A fitted model's guesses.

When HoInSeF3 (space group P1) (at 300 K) is calculated with ML-r2SCAN meta-GGA, the upper cut-off frequency enclosing 90% of the integrated spectral thermal conductivity κ(ω) is 130 cm^-1.